Machine-learning estimates, not calculations

We ran ML-predicted r²SCAN+rVV10 on Fm-3m ThN(111) on I41/amd Sn(110) and found that its work of separation (WoS) is 2.5 J/m².

When 1T'-MoTe2(001) covered by hcp Os(0001) is calculated with ML-predicted r²SCAN+rVV10, the work of separation (WoS) is 1.6 J/m².

When hexagonal Ti2GaC(0001) covered by orthorhombic Ru5Si3(010) is calculated with ML-predicted r²SCAN+rVV10, the work of separation (WoS) is 5.1 J/m².

When orthorhombic Ta3N5(001) covered by tetragonal NbP(101) is calculated with ML-predicted r²SCAN+rVV10 (remark: this method failed a lab check: work of separation), the work of separation (WoS) is 2.1 J/m².